Machine-learning estimates, not calculations

formula, space group, case, theory, result
monoclinic ZrO2, -, Zn_Zr-Ni_i pair, surrogate DFT-HSE06, "binding energy (Zn_Zr× + Ni_i••• → (Zn_Zr-Ni_i)•••, positive if bound) 1.07 eV"
monoclinic HfO2, P21/c, Ta on Hf's site next to W on Hf's site, ML-predicted DFT-HSE06, "binding energy (Fermi level at the host's own trapped hole's level, positive if bound) -0.27 eV"
4H-SiC, -, "O–vacancy pair moving on the Si sublattice, 2- charge state", estimated DFT-HSE06, migration barrier 5.19 eV